ML estimates

| Formula | Space group | Case | Functional | E_mig [eV] |
|---|---|---|---|---|
| BaTe3Se4 | P63/mmc | Ba migration by the interstitial mechanism, path: the easiest | ML-r²SCAN+rVV10 on a learned potential's paths | 0.7 |
| orthorhombic BaBiO(BO3) | Pnma | migration of the Ba vacancy, ion charge: 2, path: the easiest | ML-HSE06 on a learned potential's paths | 2.4 |
| monoclinic RuAs2 | P2_1/c | migration of the Ru vacancy, path: the easiest | ML-r²SCAN on a learned potential's paths | 3.0 |
| monoclinic Eu2GeS4 | P2_1/m | migration of the Eu vacancy, ion charge: 2, path: the easiest | ML-HSE06 on a learned potential's paths | 1.1 |